# Approximate values from a learned model for known or invented materials (not first-principles results)

[ML-RPBE] Ge2Pb5Ca3 (Cmmm), (132) slab: adsorption energy of NH by RPBE = 0.13 eV
[ML-RPBE] PrPd2In intermetallic (Fm-3m), (110) slab: adsorption energy of H by RPBE = -0.27 eV
[ML-RPBE] Hf3V2Ir2 intermetallic (R-3m), (01-18) slab: adsorption energy of S by RPBE = -3.30 eV
[ML-BEEF-vdW, on RPBE's structures] LaCoSi (Pnma), (101) surface: adsorption energy of CO by BEEF-vdW = -2.06 eV